# Predictions of a model fitted to DFT for materials that may not exist (not simulated directly)

compound	symmetry	system	method	result
AgVF7	P2_1/c	neutral vacant Ag site, Ag-rich	ML-r2SCAN+rVV10	formation energy E_f 4.8 eV
silicon scandium aluminum oxynitride glass (Sc/(Si+Sc+Al) = 0.34, Al/(Si+Sc+Al) = 0.06, N/(N+O) = 0.24)	-	-	an ML model of a learned potential	density 3.0 g/cm3
KNi2CoO6	C2/c	T/K = 300	ML-r2SCAN+U	lattice thermal conductivity without isotope scattering 28 W/m·K
SiCuSe2	Pnma	-	ML-r2SCAN meta-GGA	hole eff. mass 1.0 m_e